At the ML-HSE06 + SOC level, the interface of ZnCdSe (Zn content 50%) with Al0.75Ga0.25As0.5Sb0.5, pseudomorphic on InP(001) (remark: this method failed a lab check) shows a VBM of Zn0.5Cd0.5Se relative to Al0.75Ga0.25As0.5Sb0.5 of -1.03 eV.